sodium magnesium aluminum oxide NaMg₂AlO₄ (R3̄m, rhombohedral) by ML-HSE -> estimated band gap 6.58 eV
rubidium gallium selenide Rb₂Ga₂Se₃ (C2/m, monoclinic) by ML-HSE -> estimated band gap 2.04 eV
silver mercury rhodium selenide AgHgRh₂Se₄ (Cmmm, orthorhombic) by ML-HSE -> estimated band gap 0.00 eV
aluminum zirconium nitride Al₄Zr₃N₈ (I4/mcm, tetragonal) by ML-HSE -> estimated band gap 0.73 eV
ordered ZnGeSb₁.₈₇₅As₀.₁₂₅ (C2, monoclinic) by ML-HSEsol -> estimated band gap 0.52 eV
AgAuS₅Se (I4̄3m, cubic) by ML-HSE -> estimated band gap 1.45 eV
CuKO₂₁Si₁₀ (F222, orthorhombic) by ML-HSE -> estimated band gap 4.22 eV
Cs₉Mo₅O₂₄SrTc (P1, triclinic) by an ML model of an optimally tuned hybrid with spin-orbit coupling -> estimated band gap 5.96 eV
scandium monotelluride (ScTe) (Fm3̄m, cubic) by ML-HSE -> estimated band gap 0.00 eV
barium vanadium telluride BaV₂Te₆ (C2/m, monoclinic) by ML-HSE -> estimated band gap 0.04 eV
CsTlGeOSe2 (C2/m) by ML-HSE -> estimated band gap 2.78 eV
Te4Au2BrF (Amm2) by ML-HSE -> estimated band gap 0.00 eV
BeCN₂ (C2, monoclinic) by ML-DD-r²SCANH -> estimated band gap 5.54 eV
La-Y-Ni compound LaY₂Ni₉ (R3̄m, rhombohedral) by ML-HSE -> estimated band gap 0.00 eV
B₂Cu₄MnS₃Te₃ (Cmce, orthorhombic) by ML-HSE -> estimated band gap 1.49 eV
Cl₂Hg₂O (P1̄, triclinic) by ML-HSE -> estimated band gap 2.57 eV
lanthanum fluoroselenide (LaSeF) (P6̄m2, hexagonal) by ML-HSE -> estimated band gap 2.17 eV
Ge₃₁Si₃₂ (P4̄2m, tetragonal) by ML-HSE -> estimated band gap 0.88 eV
Nb-In compound Nb₁₃In₃ (Fm3̄, cubic) by ML-HSE -> estimated band gap 0.00 eV
AcHgIO₆ (P312, trigonal) by ML-DD-RSH-CAM -> estimated band gap 4.56 eV
BiBrCdSe₂ (P1̄, triclinic) by ML-HSE -> estimated band gap 2.11 eV
AsK₃Nb₂S₁₁ (P2₁/c, monoclinic) by ML-HSE -> estimated band gap 2.53 eV
Li2P8H2S3O21 (P-1) by ML-HSE -> estimated band gap 5.69 eV
C₁₂H₁₅VO₂ (P2₁, monoclinic) by ML-HSE -> estimated band gap 3.65 eV
sodium silver uranium selenide Na₂AgU₂Se₆ (C2/m, monoclinic) by ML-HSE -> estimated band gap 0.28 eV
Ag₇Bi₈Cl₄₈InRb₁₆ (R3̄, rhombohedral) by ML-HSEsol -> estimated band gap 2.51 eV
Lu₃O₂₄PdSiV₇ (P1, triclinic) by ML-HSE -> estimated band gap 2.48 eV
ZrMnCoP2 (I-4m2) by ML-HSE -> estimated band gap 0.00 eV
scandium palladium telluride Sc₃PdTe₃ (Pm3̄m, cubic) by ML-HSE -> estimated band gap 0.00 eV
lithium strontium copper phosphide LiSr₂CuP₂ (P6̄m2, hexagonal) by ML-G0W0 with spin-orbit coupling -> estimated band gap 1.20 eV
praseodymium platinum tantalum oxide PrPtTaO₆ (P2₁/c, monoclinic) by ML-HSE (remark: 4f levels left out) -> estimated band gap 3.06 eV
barium lutetium iron oxide Ba₂LuFeO₆ (Fm3̄m, cubic) by ML-HSE -> estimated band gap 2.06 eV